Machine-learning estimates, not calculations

With ML-HSE06, we obtain for In on Hf's site next to interstitial O in monoclinic HfO2 (space group P21/c) (remark: shallow levels aren't counted) a (0/1-) CTL above the VBM of 1.29 eV. With ML-predicted HSE06, we obtain for the Mg-Mn pair (Mg_Si–Mnᵢ) in 4H-carborundum (remark: shallow levels aren't counted) a (0/1-) CTL below the CBM of 1.17 eV. Calculations on the Cd-H pair (Cd_Si–Hᵢ) in α-quartz silicon(IV) oxide (space group P3₂21) with surrogate HSE06 yield an Eb for Cd_Si′′ + Hᵢ′ -> (Cd_Si-Hᵢ)′′′ (positive = bound) of -1.14 eV. Calculations on the Li-vacancy pair (Li_Ga–v_Ga) in wurtzite gallium mononitride (space group P6₃mc) with ML-HSE06 (remark: shallow levels aren't counted) yield a (3-/4-) CTL above the VBM of 2.61 eV. Calculations on the Fe-Se pair (Fe_Al–Se_O) in α-aluminum(III) oxide with ML-estimated HSE06 yield an Eb for Fe_Al× + Se_O• -> (Fe_Al-Se_O)• (positive = bound) of 0.97 eV. Calculations on the Y-Cl pair (Y_Zr–Clᵢ) in baddeleyite (zirconium(IV) oxide) with ML-HSE06 (remark: shallow levels aren't counted) yield a (0/1-) CTL above the VBM of 2.58 eV. Calculations on the As-Cl pair (As_B–Cl_N) in h-boron nitride (space group P6₃/mmc) with ML-HSE06 (remark: shallow levels aren't counted) yield a (4+/2+) CTL above the VBM of 0.37 eV. Calculations on the Li-Te pair (Li_Ga–Te_O) in monoclinic gallium sesquioxide with ML-HSE06 (remark: shallow levels aren't counted) yield a (0/1-) CTL above the VBM of 2.62 eV.